ML-HSE06 gives the (11-20) face of Mn2FeAlO6 [R3] (from the bulk band edges) an ionisation energy of 6.66 eV.
ML-r²SCAN with HSE06 band edges gives Pb on Cu's site in Ag3CuSe2 [Ibam] (in the growth that favours it most) (remark: further charges may be stable) a defect formation energy at mid-gap of 1.01 eV.